# Learned estimates of DFT results for real and hypothetical materials (not calculations)

Calculations on Co(OH4N2Te)2(TeON)2 [P-1] with ML-r²SCAN+rVV10 yield a Curie-Weiss temperature θ_CW of -10 K.

With ML-DFT (r2SCAN), we obtain for Mg2AgGe3 [Pmm2, #25] a K/G of 4.99.

With ML-DFT (r2SCAN), we obtain for Ti5Ir4 [R-3] a spin polarization ratio at the Fermi energy (absolute value) of 10.1 %.

With ML-DFT (r2SCAN), we obtain for SrAg2Te2 [I41/amd] an electron effective mass along the c axis of 0.43 m_e.